Estimated by a model fitted to DFT

ML-estimated r²SCAN+rVV10 run on C2/c LuNbO4(010) on I222 Ag2BaSnSe4(001) finished: work of separation = 0.54 J/m²
ML-estimated r²SCAN+rVV10 run on fcc Pb (100) deposited on tetragonal TiSb2 (101) finished: work of separation = 1.02 J/m²